Approximate values from a learned model for known or invented materials (not simulated directly).

ML-DFT-r2SCAN run on LaAuZn (space group P-62m) finished: Poisson's ratio (μ) = 0.36
ML-DFT-r2SCAN run on Y12AgPt4Au3 (space group Cc) finished: Poisson's ratio (μ) = 0.37
ML-DFT-r2SCAN run on CaMg5Rh6 (space group Cmmm) finished: Poisson's ratio (μ) = 0.28
ML-DFT-r2SCAN run on Mg2YTaRh4 (space group P4/mmm) finished: Poisson's ratio (μ) = 0.31
ML-DFT-r2SCAN run on CaThCo5Ge2 (space group P4/mmm) finished: Poisson's ratio (μ) = 0.30
ML-r²SCAN+rVV10 run on Sn4BiAs (space group Pmmm) finished: Poisson's ratio (μ) = 0.32
ML-r²SCAN+rVV10 run on HgRhSi (space group P-1) finished: Poisson's ratio (μ) = 0.34
ML-DFT-r2SCAN run on CoPt6Cu (space group P-1) finished: Poisson's ratio (μ) = 0.35
ML-DFT-r2SCAN run on alpha-CuAlCl4 finished: Poisson's ratio (μ) = 0.28
ML-DFT-r2SCAN run on Sr7LaIn4Si12Rh16 (space group P-4m2) finished: Poisson's ratio (μ) = 0.29
ML-r²SCAN+U run on Sr4ZnCoRe2O13 (space group P2) finished: Poisson's ratio (μ) = 0.32
ML-DFT-r2SCAN run on Sc4Ni3Pd (space group R-3m) finished: Poisson's ratio (μ) = 0.33